Surrogate-model predictions

Pm-3m RuAl(111) on R-3m KDyS2(0001) / estimated r2SCAN+rVV10 (remark: this method failed a lab check: work of separation) / separation work: 0.9 J/m2
Fm-3m Th(111) on Pm-3m MgAu(111) / estimated r2SCAN+rVV10 / separation work: 2.5 J/m2
P6222 TaGe2(10-11) on C2/m Pt3Si(110) / estimated r2SCAN+rVV10 / separation work: 3.1 J/m2
P63/mmc WSe2(0001) on R3m InSe(0001) / estimated r2SCAN+rVV10 / separation work: 0.3 J/m2
Fm-3m CaO(100) on Fd-3m C(100) / estimated r2SCAN+rVV10 / separation work: 1.8 J/m2
hexagonal Ta$_2$GaC(0001)/cubic Nb$_3$Sn(110) / estimated r2SCAN+rVV10 / separation work: 4.6 J/m2
aragonite-type neodymium orthoborate (101)/cubic cesium hexachloroplatinate (100) / estimated r2SCAN+rVV10 / separation work: 0.3 J/m2
cubic LaSb(100)/cubic ZnSe$_2$(100) / estimated r2SCAN+rVV10 (remark: this method failed a lab check: work of separation) / separation work: 1 J/m2
Pm-3m TiRu(100) on Pnma BaCu2Se2(001) / estimated r2SCAN+rVV10 (remark: this method failed a lab check: work of separation) / separation work: 3 J/m2
hcp Os(0001)/tetragonal FePt(100) / estimated r2SCAN+rVV10 / separation work: 4.8 J/m2
tetragonal BaNb$_4$O$_6$(001)/rock-salt InTe(100) / estimated r2SCAN+rVV10 / separation work: 1.2 J/m2
trigonal BaZnO$_2$(01-12)/tetragonal Ba$_2$SnO$_4$(001) / estimated r2SCAN+rVV10 / separation work: 0.7 J/m2
Cmcm YGe3(001) on Fm-3m NiSi2(110) / estimated r2SCAN+rVV10 / separation work: 1.6 J/m2
I4/m Zr5Te4(100) on I-42d CuGaSe2(110) / estimated r2SCAN+rVV10 (remark: this method failed a lab check: work of separation) / separation work: 0.9 J/m2
orthorhombic BaAg$_2$(011)/orthorhombic Sr$_3$As$_4$(010) / estimated r2SCAN+rVV10 (remark: this method failed a lab check: work of separation) / separation work: 0.8 J/m2
Pm-3m TbMg(110) on I4/mmm Rb2HgO2(110) / estimated r2SCAN+rVV10 (remark: this method failed a lab check: work of separation) / separation work: 2 J/m2
rock-salt ThSe(100)/rhombohedral RbSmS$_2$(0001) / estimated r2SCAN+rVV10 (remark: this method failed a lab check: work of separation) / separation work: 0.2 J/m2
Pmn21 Te2SO7(010) on P63mc KSnAs(10-10) / estimated r2SCAN+rVV10 / separation work: 0.4 J/m2
Zn(0001)/HfO$_2$(001) (baddeleyite structure) / estimated r2SCAN+rVV10 (remark: this method failed a lab check: a work of adhesion's change between two substrates) / ideal work of separation (W$_{sep}$): 0.8 J/m2
cubic VH$_2$(111)/cubic RbI(100) / estimated r2SCAN+rVV10 (remark: this method failed a lab check: work of separation) / separation work: 0.2 J/m2
rhombohedral Ti$_8$C$_5$(01-15)/hexagonal MgB$_2$(10-10) / estimated r2SCAN+rVV10 / separation work: 5 J/m2
R-3m RbLaSe2(0001) on F-43m InAs(111)A / estimated r2SCAN+rVV10 / separation work: 0.2 J/m2
hexagonal NbSi$_2$(10-11)/fcc Co(100) / estimated r2SCAN+rVV10 / separation work: 4.8 J/m2
P6422 TaSi2(0001) on P63/mmc MnTe(10-12) / estimated r2SCAN+rVV10 (remark: this method failed a lab check: work of separation) / separation work: 1.6 J/m2